Be1 Hg4 In2 Te8 (P2_1); ML-r2SCAN+rVV10; compression modulus 37.0 GPa
O5 Pt1 Sr2 Zn1 (Cmc2_1); ML-DFT (r2SCAN); hole mass 2.56 m_e
Sb3 Sc4 Sn1 (I4/mmm), pair of Sn_Sb and Sb_Sn antisite defects, charge: 0; ML-r2SCAN+rVV10; swap energy ΔE_swap for two nearby atoms 0.31 eV
In1 La2 Pb1(110) surface (Fm-3m); ML-DFT (r2SCAN); work function φ 3.20 eV
C5 Nb4 Ta1(10-110) surface (R-3m); ML-DFT (r2SCAN); work function φ 3.65 eV
Ba1 Li1 Mg2 P7 (P-3m1); ML-r2SCAN+rVV10; Tr(κL)/3 of the isotopically pure material at 300 K (BTE, r2SCAN functional) 2.70 W m-1 K-1
Ag6Si2O7 (I-43d); ML-DFT (r2SCAN) (remark: without LO-TO splitting); top zone-centre optical mode 952 cm-1
Br1 F2 Na1 Sn1 (P2_1/m); ML-DFT (r2SCAN); formation energy from the elements -2.19 eV atom⁻¹
Ba2Cd6Fe18CoO36 (Cmcm); ML-r2SCAN+U; electron effective mass m* 3.0 m_e
CeHf3O8 (P-1), Y on Ce's site; ML-DD-RSH-CAM (remark: further charges may be stable); (+1/0) charge transition level above the VBM 1.00 eV
CuCa/amorphous Al2O3; ML-DFT (r2SCAN) (remark: a learned potential made the glass); W_sep (unrelaxed) 2.34 J/m2
pyrochlore La2Zr2O7 (110) on cubic ZnS (110); ML-r2SCAN+rVV10 with HSE06 band edges; valence band offset Ev(La2Zr2O7) − Ev(ZnS) -1.42 eV